Approximate values from a learned model (not first-principles results)

O$_8$RuSrTa$_2$ [C2/m, No. 12]
functional: ML-r²SCAN
hole mass: 6.0 m_e

C$_{10}$H$_{20}$CaN$_2$O$_8$S$_2$ [P-1, No. 2]
functional: ML-r²SCAN+rVV10
hole mass: 14.1 m_e